# Learned estimates of DFT results for real and hypothetical materials

Calculations on amorphous Si80Sr20 oxynitride with 18% N with an ML model of a learned potential yield a density (d) of 2.9 g/cc. Calculations on amorphous Si76La17Y7 oxynitride with 37% N with an ML model of a learned potential yield a density (d) of 3.6 g/cc. Calculations on amorphous S57Ta43 oxynitride with 23% N with an ML model of a learned potential yield a density (d) of 4.9 g/cc. Calculations on amorphous Si88Mg12 oxynitride with 18% N with an ML model of a learned potential yield a density (d) of 2.5 g/cc. Calculations on amorphous tantalum silicon aluminum magnesium oxide (Ta$_{0.43}$Si$_{0.25}$Al$_{0.24}$Mg$_{0.08}$O$_{2.015}$) with an ML model of a learned potential yield a density (d) of 4.8 g/cc. Calculations on amorphous Si69Al26Ti5 oxynitride with 37% N with an ML model of a learned potential yield a density (d) of 2.7 g/cc. With an ML model of a learned potential, we obtain for amorphous Ge18Si7S75 a density (d) of 2.1 g/cc. With an ML model of a learned potential, we obtain for amorphous Te51Sr41Ti8 oxide a density (d) of 4.5 g/cc. Calculations on amorphous YSiAlON (21.9 at.% Y, 15.4 at.% Si, 3.2 at.% Al, 41.7 at.% O and 17.9 at.% N) with an ML model of a learned potential yield a density (d) of 4.3 g/cc. With an ML model of a learned potential, we obtain for amorphous Ge25Ga16Te59 a density (d) of 5.3 g/cc. With an ML model of a learned potential, we obtain for amorphous SiLaON (19.4 at.% Si, 17.9 at.% La, 56.4 at.% O and 6.3 at.% N) a density (d) of 4.6 g/cc. Calculations on amorphous AsSb$_3$Se with an ML model of a learned potential yield a density (d) of 5.7 g/cc. With an ML model of a learned potential, we obtain for amorphous S-Ga-Sb-As (20 at.% Ga, 16 at.% Sb and 11 at.% As, balance S) a density (d) of 3.8 g/cc. Calculations on amorphous silicon aluminum oxide (Si$_{0.84}$Al$_{0.16}$O$_{1.92}$) with an ML model of a learned potential yield a density (d) of 2.2 g/cc. Calculations on amorphous Te-Ge-Ga-Si (20 at.% Ge, 13 at.% Ga and 9 at.% Si, balance Te) with an ML model of a learned potential yield a density (d) of 5.0 g/cc. Calculations on amorphous silicon magnesium oxide (Si$_{0.86}$Mg$_{0.14}$O$_{1.86}$) with an ML model of a learned potential yield a density (d) of 2.3 g/cc.